Approximate values from a learned model for known or invented materials

compound & space group & method & result \\
\hline
Sc2GaSn3 & I41/amd & ML-DFT (r2SCAN) & density ρ 6.43 g/cm^3 \\
orthorhombic CaTiS$_3$ & Pnma, no. 62 & ML-DFT (r2SCAN) & predicted direct band gap 0.62 eV \\
trigonal NdRhAl$_4$Si$_2$ & P$\bar{3}$m1, no. 164 & ML-DFT (r2SCAN) & lowest principal unscreened plasma frequency 2.67 eV \\
cubic ZnNiAl$_4$O$_8$ & F$\bar{4}$3m, no. 216 & ML-r²SCAN+U and HSE06 & largest longitudinal piezoelectric voltage constant 6 mV m/N \\